Approximate values from a learned model for materials that may not exist (not calculations):

ML-r2SCAN with HSE06 band edges gives C on Bi's site in Ca3BiN in Pm-3m (remark: further charges may be stable) a (0/-) CTL above the VBM of 0.26 eV.